fcc Cu(100) grown on cubic TiN(100) was studied in ML-r²SCAN+rVV10 (remark: this method failed a lab check), where its work of separation per unit area equals 1.80 J/m2.

cubic TiN(100) grown on orthorhombic Te2SO7(110) was studied in ML-r²SCAN+rVV10 (remark: this method failed a lab check), where its work of separation per unit area equals 1.19 J/m2.

Within ML-r²SCAN+rVV10, wurtz-stannite Cu2ZnSiS4(010) grown on rhombohedral B6P(10-11) (remark: this method failed a lab check) is found to have a work of separation per unit area of 1.49 J/m2.

hexagonal V2AlC(0001) grown on hexagonal AlN(10-10) was studied in ML-r²SCAN+rVV10 (remark: this method failed a lab check), where its work of separation per unit area equals 3.11 J/m2.

P-6m2 NbN(10-11) on P21/m HfS3(001) was studied in ML-r²SCAN+rVV10 (remark: this method failed a lab check), where its work of separation per unit area equals 2.89 J/m2.

rhombohedral LaAlO3(01-12) grown on hexagonal MoTe2(0001) was studied in ML-r²SCAN+rVV10 (remark: this method failed a lab check), where its work of separation per unit area equals 0.45 J/m2.

cubic SrS(100) grown on CaFe2O4-type SrIn2O4(101) was studied in ML-r²SCAN+rVV10 (remark: this method failed a lab check), where its work of separation per unit area equals 1.03 J/m2.

Within ML-r²SCAN+rVV10, fcc Ag(110) grown on cubic Ag3PO4(100) (remark: this method failed a lab check) is found to have a work of separation per unit area of 1.59 J/m2.

Within ML-r²SCAN+rVV10, cubic RbCl(100) grown on orthorhombic Sr3GeO(010) (remark: this method failed a lab check) is found to have a work of separation per unit area of 0.50 J/m2.

R-3m Y2C(10-14) on P-4m2 AlInP2(112) [zincblende (110)], fit 2 was studied in ML-r²SCAN+rVV10 (remark: this method failed a lab check), where its work of separation per unit area equals 1.84 J/m2.

I4/mmm MoSi2(101) on Fd-3m YPt2(111) was studied in ML-r²SCAN+rVV10 (remark: this method failed a lab check), where its work of separation per unit area equals 3.61 J/m2.

rhombohedral Sb2Te2Se(0001) grown on LuScO3(0001) [R-3] was studied in ML-r²SCAN+rVV10 (remark: this method failed a lab check), where its work of separation per unit area equals 0.42 J/m2.

Within ML-r²SCAN+rVV10, P-3m1 Nd2O3(01-11) on P63mc CdBr2(0001) [4H polytype] (remark: this method failed a lab check) is found to have a work of separation per unit area of 0.31 J/m2.

cubic MgSe(100) grown on M'-GdTaO4(001) was studied in ML-r²SCAN+rVV10 (remark: this method failed a lab check), where its work of separation per unit area equals 1.09 J/m2.

Within ML-r²SCAN+rVV10, cubic NiMnSb(111) grown on post-perovskite CaPtO3(110) (remark: this method failed a lab check) is found to have a work of separation per unit area of 3.30 J/m2.

Within ML-r²SCAN+rVV10, monoclinic Pb2O3(100) grown on cubic C(111) (remark: this method failed a lab check) is found to have a work of separation per unit area of 2.33 J/m2.

hexagonal Zr5Si3(10-11) grown on rock-salt HoAs(100) was studied in ML-r²SCAN+rVV10 (remark: this method failed a lab check), where its work of separation per unit area equals 1.95 J/m2.

orthorhombic SrHfO3(101) grown on cubic Si(111) was studied in ML-r²SCAN+rVV10 (remark: this method failed a lab check), where its work of separation per unit area equals 1.68 J/m2.

cubic Ag2O(100) grown on monoclinic Nb2Se3(10-1) was studied in ML-r²SCAN+rVV10 (remark: this method failed a lab check), where its work of separation per unit area equals 1.04 J/m2.

Within ML-r²SCAN+rVV10, Im-3m Ir3Ge7(110) on R-3m RbLaS2(10-14), fit 2 (remark: this method failed a lab check) is found to have a work of separation per unit area of 0.83 J/m2.

rhombohedral MgTiO3(0001) grown on cubic CuI(100) was studied in ML-r²SCAN+rVV10 (remark: this method failed a lab check), where its work of separation per unit area equals 0.68 J/m2.

antifluorite Rh2P(110) grown on rutile IrO2(100) was studied in ML-r²SCAN+rVV10 (remark: this method failed a lab check), where its work of separation per unit area equals 2.48 J/m2.

ferroelectric orthorhombic ZrO2(210) grown on tetragonal AlInP2(100) [zincblende (110)], lattice match 2 was studied in ML-r²SCAN+rVV10 (remark: this method failed a lab check), where its work of separation per unit area equals 1.31 J/m2.

Within ML-r²SCAN+rVV10, orthorhombic Cu2GeTe3(010) grown on orthorhombic Nb5B6(010) (remark: this method failed a lab check) is found to have a work of separation per unit area of 2.77 J/m2.